amorphous Ag22Ge30Se29S19 / ML-r²SCAN+rVV10 (remark: a learned potential made the glass) / E-modulus 34.8 GPa
Al₂TeSe₄ (No. 87) / ML-r²SCAN+rVV10 (remark: without LO-TO splitting) / ω_max(Γ) 424 1/cm
tin (Sn) (No. 227), isolated Pt solute atom / ML-r2SCAN / heat of solution ΔH_sol from the pure element 0.07 eV
(Ac,Pm)Ox-inserted amorphous SiO₂/HfO₂ (inserted cations: 50% Ac, 50% Pm) / ML-r2SCAN (remark: a learned potential made the glass; this method failed a lab check; the HfO2 is largely crystalline) / ΔVt -0.585 V
Ba2Mg5Sc2 (C2/m) / ML-r2SCAN / estimated band gap 0.00 eV
Ga₀.₁₈₇₅In₀.₈₁₂₅As–In₀.₀₆₂₅Ga₀.₉₃₇₅As₀.₃₁₂₅Sb₀.₆₈₇₅ heterointerface grown on In₀.₇₅Al₀.₂₅As(001) / ML-HSE06 + SOC (remark: this method failed a lab check) / valence band lineup (first layer measured from the second layer) -0.47 eV
a-HfO₂–crystalline W₃TaN₄ interface / ML-r2SCAN (remark: a learned potential made the glass; this method failed a lab check) / effective work function (EWF) 4.75 eV
Cs₂SnGeBr₆ (No. 225), neutral Br vacancy, bromine chemical potential at its upper limit / ML-r²SCAN+rVV10 / formation energy E_f 2.46 eV
Rb₃Mg₅Zn₆W₃I₄N₁₃ (No. 8) / ML-r²SCAN+rVV10 / electron effective mass 0.83 mₑ
LiCu₃O₄(201̄) (No. 12) / ML-r2SCAN / work function 5.44 eV
CaAg₂PdF₆ (No. 12), antisite F on the Pd sublattice, optimal growth conditions for forming the defect / ML-r²SCAN with HSE06 band edges (remark: further charges may be stable) / midgap formation energy 1.01 eV
AlN(0001̄)–RuB₂ interface / ML-r2SCAN / interfacial energy γ 2.29 J/m²